ML-r2SCAN+rVV10 predicts that the SrSi₆N₈(110) (Imm2)/CdSe(0001)A (P6₃mc) interface has an interface dipole potential step ΔV of 0.22 eV.
ML-r2SCAN+rVV10 predicts that the BaMoO₄(001) (I4₁/a)/MgIn₂S₄(100) (Fd-3m) interface has an interface dipole potential step ΔV of -1.44 eV.
ML-r2SCAN+rVV10 predicts that the CuS(0001) (P6₃/mmc)/AlInAs₂(100) (P-4m2) [zincblende (110)] interface has an interface dipole potential step ΔV of -0.77 eV.
ML-r2SCAN+rVV10 gives the PdTe₂(0001) (P-3m1)/Sb₂Se₃(100) (Pnma) interface an interface dipole potential step ΔV of 0.14 eV.
ML-r2SCAN+rVV10 predicts that the CuAl₂(101) (I4/mcm)/Ga₂O₃(100) (C2/m) interface has an interface dipole potential step ΔV of 0.65 eV.
ML-r2SCAN+rVV10 gives the LiI(100) (Fm-3m)/Ta₃N₅(001) (Cmcm) interface an interface dipole potential step ΔV of 0.67 eV.
ML-r2SCAN+rVV10 predicts that P-3m1 TiS2(0001) on Pm-3m LaAlO3(110) has an interface dipole potential step ΔV of 0.13 eV.
ML-r2SCAN+rVV10 gives Fm-3m Xe(100) on P42/mnm MgSb2O6(100) an interface dipole potential step ΔV of -0.45 eV.
ML-r2SCAN+rVV10 gives Fm-3m Cs2ZrCl6(110) on Fd-3m Si(100), fit 4 an interface dipole potential step ΔV of -0.76 eV.
ML-r2SCAN+rVV10 gives the NdCd(100) (Pm-3m)/PbZrO₃(001) (Pbam) interface an interface dipole potential step ΔV of 0.52 eV.
ML-r2SCAN+rVV10 predicts that the TaSb₂(10-1) (C2/m)/ZrSe₃(001) (P2₁/m) interface has an interface dipole potential step ΔV of -0.14 eV.
ML-r2SCAN+rVV10 predicts that R-3m Sb2Te3(0001) on F-43m CdTe(110) has an interface dipole potential step ΔV of -0.07 eV.
ML-r2SCAN+rVV10 gives the Bi₄Te₃(10-14) (R-3m)/SnO₂(110) (P4₂/mnm) interface, fit 3 an interface dipole potential step ΔV of -1.64 eV.
ML-r2SCAN+rVV10 gives Pca21 ZrO2(100) on F-43m ZnSe(110) an interface dipole potential step ΔV of -0.38 eV.
ML-r2SCAN+rVV10 gives the SiS₂(010) (Ibam)/SiC(110) (F-43m) interface an interface dipole potential step ΔV of -0.66 eV.
ML-r2SCAN+rVV10 predicts that the Y₂SiO₅(10-1) (C2/c)/SrTiO₃(100) (Pm-3m) interface, fit 3 has an interface dipole potential step ΔV of 0.18 eV.
ML-r2SCAN+rVV10 predicts that Im-3m W(100) on Fm-3m BaO(100), fit 2 has an interface dipole potential step ΔV of 3.53 eV.
ML-r2SCAN+rVV10 predicts that the Mg₂NF(101) (I4₁/amd)/KCl(100) (Fm-3m) interface has an interface dipole potential step ΔV of 0.69 eV.
ML-r2SCAN+rVV10 predicts that the Fe₃Al(110) (Fm-3m)/ZnSnP₂(110) (I-42d) interface has an interface dipole potential step ΔV of 0.33 eV.
ML-r2SCAN+rVV10 gives F-43m GaSb(110) on P63/mmc MoSe2(0001) an interface dipole potential step ΔV of -0.11 eV.
ML-r2SCAN+rVV10 predicts that the HoMg(100) (Pm-3m)/La₂Si₂O₇(001) (P2₁/c) interface has an interface dipole potential step ΔV of 0.52 eV.
ML-r2SCAN+rVV10 gives the Na₂O(111) (Fm-3m)/CuInS₂(101) (I-42d) interface an interface dipole potential step ΔV of -2.23 eV.
ML-r2SCAN+rVV10 predicts that the SrZrO₃(110) (Pm-3m)/BeO(10-10) (P6₃mc) interface has an interface dipole potential step ΔV of -0.95 eV.
ML-r2SCAN+rVV10 predicts that the Nb₂AlC(0001) (P6₃/mmc)/Te(10-10) (P3₁21) interface has an interface dipole potential step ΔV of 0.22 eV.
ML-r2SCAN+rVV10 predicts that R-3m Sr2NI(0001) on R-3m NaRhO2(10-14) has an interface dipole potential step ΔV of -0.11 eV.
ML-r2SCAN+rVV10 gives the Sr₃GeO(010) (Pnma)/Y₃TaO₇(100) (C222₁) interface an interface dipole potential step ΔV of 1.04 eV.
ML-r2SCAN+rVV10 gives the Zr₃Si(100) (P4₂/n)/Ca₂Ge(001) (Pnma) interface an interface dipole potential step ΔV of 1.01 eV.
ML-r2SCAN+rVV10 gives the FeRh(111) (Pm-3m)/Ge(100) (Fd-3m) interface, fit 2 an interface dipole potential step ΔV of -0.06 eV.
ML-r2SCAN+rVV10 predicts that R-3m KLaO2(0001) on Fm-3m HfO2(110) has an interface dipole potential step ΔV of -1.13 eV.
ML-r2SCAN+rVV10 gives the NbP(001) (I4₁md)/BaAl₂O₄(0001) (P6₃22) interface an interface dipole potential step ΔV of 1.62 eV.
ML-r2SCAN+rVV10 gives P2/c MgWO4(010) on R3m GaSe(0001) an interface dipole potential step ΔV of 0.11 eV.
ML-r2SCAN+rVV10 gives the Ca₄P₂O(001) (I4/mmm)/BaSnO₃(110) (Pm-3m) interface an interface dipole potential step ΔV of -0.75 eV.